ZnMg2P2 [P3m1] was studied in ML-r²SCAN, where its vibrational free energy (100 K) equals 37.2 meV/atom.
TlKO2 [Cmcm] was studied in ML-r²SCAN, where its estimated gap slope with log volume equals -2.29 eV.
Within ML-r²SCAN, TaSrSi3 [P63/mmc] is found to have a reflectance (550 nm) of 47.7 %.
Al incorporated on the Ge sublattice (Al_Ge) in ZnGeAs2 [I-42d] (at the chemical potential limit most favorable to the defect) was studied in ML-r2SCAN with HSE06 band edges (remark: further charges may be stable), where its formation energy with Fermi level at valence band top (charge -1) equals 0.36 eV.
ScPtSr2Te5 [Cmc21] was studied in ML-r2SCAN+rVV10, where its transverse sound speed equals 1.68 km/s.
Co5Ni2Ge [Pbam] was studied in ML-r²SCAN, where its size of the spin polarisation at Fermi level equals 53.9 %.
Within ML-r2SCAN shifted to the HSE06 gap, CrInZnO4 [Imma] is found to have an onset of direct absorption at 10 per μm of 4.96 eV.
CdMgSi2Sb4 [I-4] (temperature: 300 K) was studied in ML-r²SCAN, where its lattice thermal conductivity in 100 nm grains equals 2.94 W/(m K).
Ni4ScRa [Pm] was studied in ML-r2SCAN+rVV10, where its density equals 7.73 g/cm³.
Co3Ni3Bi2Sb4 [P-3m1] was studied in ML-r²SCAN, where its lowest plasma frequency equals 2.83 eV.
Within ML-r2SCAN+rVV10, InAgSe2 [P42/m] (temperature: 300 K) is found to have a median lifetime (heat carriers) of 5.2 ps.
Within ML-r²SCAN, LiSnHf2 [P4mm] is found to have a resistivity times mean free path of 18.7 ×10⁻¹⁶ Ω m².